Estimates, from a fitted model

# ML-estimated bulk modulus B [gigapascals]; ML-estimated mean atomic volume [Å³]; ML-estimated enthalpy of formation ΔH_f [eV/atom]
La3Cu2O7 is 139 12.93 -2.7
NbRuSn1.9Al0.1 is 143 19.11 -0.29
La1.99Gd0.01Sn2O7 is 191 13.78 -2.9
YbCoNi is 108 15.33 -0.27
GdCo3 [#194] is 115 14.99 -0.20
ZrVFe [#194] is 143 15.71 -0.20
Sc0.7Ir2In1.3 is 194 16.67 -0.57
Rb0.9K0.1Ba2V5O15 is 45.0 15.91 -2.6
BO is 43.1 11.31 -2.1
Nb2BO is 266 11.57 -1.5
AlCoGeW is 204 13.74 -0.24
Cd0.89Be0.11Se is 56 26.5 -0.72
Zr0.09Sc0.91F3.1 is 64 15.92 -4.2
Nb0.3Mo0.7B2 is 282 8.70 -0.50
Ni5O2(AsO4)2 is 170 10.24 -1.4
BaC8 is 110 12.13 -0.10
LaAl12B4 is 104 15.11 -0.21
NdGePd [#62] is 102 20.5 -1.0
Li8GeS6 is 38.9 17.03 -1.3
TlTbH2C2SO9 is 40.5 12.71 -1.7
GdO3Tb is 146 14.40 -3.8
BiI2.25Br0.75 is 12.8 40.5 -0.47
cobalt trichloride (CoCl3) is 23.1 21.5 -0.9
KSrF3 is 43.7 18.83 -3.7